Compound  Space group  Functional  Formation energy [eV/atom]
Sn$_8$Mg$_8$P$_{15}$Te  C2, #5  ML-HSEsol  -0.34